Y2Al2Sn (space group Cmmm) by ML-DFT-r2SCAN => estimated band gap 0.00 eV